Values estimated by a neural network for real and hypothetical materials (not calculations)

Calculations on the monoclinic Y4AlSe2S (102) surface (space group P2/m) with ML-DFT-r2SCAN yield a half the trace of the surface stress tensor (tensile positive) of 1.1 N/m. Calculations on the (110) surface of KBaAlO3 (space group Cc) with ML-DFT-r2SCAN yield a half the trace of the surface stress tensor (tensile positive) of 0.1 N/m. Calculations on the tetragonal ZrAu2As2 (103) surface (space group I4/mmm) with ML-DFT-r2SCAN yield a half the trace of the surface stress tensor (tensile positive) of 2.1 N/m. Calculations on the (010) surface of SrZnTi2S6 (space group C2/c) with ML-DFT-r2SCAN yield a half the trace of the surface stress tensor (tensile positive) of 0.3 N/m. Calculations on the orthorhombic VSiGe (001) surface (space group Pnma) with ML-DFT-r2SCAN yield a half the trace of the surface stress tensor (tensile positive) of 1.8 N/m. With ML-DFT-r2SCAN, we obtain for the hexagonal CaLa4Hf3O13 (10-10) surface (space group P6_3) a half the trace of the surface stress tensor (tensile positive) of 0.5 N/m. With ML-DFT-r2SCAN, we obtain for the (01-1) surface of Ca2PtS4 (space group P-1) a half the trace of the surface stress tensor (tensile positive) of 0.6 N/m. With ML-DFT-r2SCAN, we obtain for the (100) surface of LaAu2Ga2 (space group P4/nmm) a half the trace of the surface stress tensor (tensile positive) of 1.3 N/m. With ML-DFT-r2SCAN, we obtain for the (101) surface of NiGa2 (space group Pnnm) a half the trace of the surface stress tensor (tensile positive) of 0.7 N/m. With ML-r2SCAN+rVV10, we obtain for the tetragonal HgSnBi2 (001) surface (space group I-42d) a half the trace of the surface stress tensor (tensile positive) of 0.5 N/m. With ML-DFT-r2SCAN, we obtain for the (151) surface of SrAuAl2 (space group Cmcm) a half the trace of the surface stress tensor (tensile positive) of 0.5 N/m. With ML-DFT-r2SCAN, we obtain for the hexagonal SrRh2 (11-20) surface (space group P6_3/m) a half the trace of the surface stress tensor (tensile positive) of 1.2 N/m. With ML-DFT-r2SCAN, we obtain for the tetragonal Eu2Mn3As2O2 (114) surface (space group I4/mmm) a half the trace of the surface stress tensor (tensile positive) of 0.7 N/m. With ML-DFT-r2SCAN, we obtain for the monoclinic Bi2MgO4 (010) surface (space group C2/m) a half the trace of the surface stress tensor (tensile positive) of 0.3 N/m. With ML-DFT-r2SCAN, we obtain for the monoclinic Pb2Ta6O15(TeO3)2 (111) surface (space group C2/m) a half the trace of the surface stress tensor (tensile positive) of 1.5 N/m. Calculations on the orthorhombic SrCaNb2O6 (100) surface (space group Pmn2_1) with ML-DFT-r2SCAN yield a half the trace of the surface stress tensor (tensile positive) of 0.9 N/m. Calculations on the hexagonal La3CoCd2In3 (10-10) surface (space group P-62m) with ML-DFT-r2SCAN yield a half the trace of the surface stress tensor (tensile positive) of 0.6 N/m. Calculations on the tetragonal Cd4BeSe5 (210) surface (space group I-4) with ML-DFT-r2SCAN yield a half the trace of the surface stress tensor (tensile positive) of 0.2 N/m. Calculations on the monoclinic La2Fe2Ge2C (100) surface (space group C2/m) with ML-DFT-r2SCAN yield a half the trace of the surface stress tensor (tensile positive) of 0.7 N/m. Calculations on the orthorhombic La9Zn6Si3NiAu2 (110) surface (space group Pmmm) with ML-DFT-r2SCAN yield a half the trace of the surface stress tensor (tensile positive) of 0.7 N/m. With ML-DFT-r2SCAN, we obtain for the trigonal Co3Si2 (01-11) surface (space group P-3m1) a half the trace of the surface stress tensor (tensile positive) of 2.0 N/m. Calculations on the tetragonal CaBeF4 (114) surface (space group I4_1/a) with ML-r2SCAN+rVV10 yield a half the trace of the surface stress tensor (tensile positive) of 0.7 N/m. With ML-DFT-r2SCAN, we obtain for the (10-2) surface of Sn3(SeO4)2 (space group P21/c) a half the trace of the surface stress tensor (tensile positive) of 0.0 N/m. With ML-r2SCAN+rVV10, we obtain for the monoclinic InAgBr4 (010) surface (space group P2/c) a half the trace of the surface stress tensor (tensile positive) of 0.1 N/m.